Within ML-r2SCAN meta-GGA, the monoclinic F₈WN₁₅(010) surface (C2/m) is found to have a VBM depth below vacuum of 6.16 eV.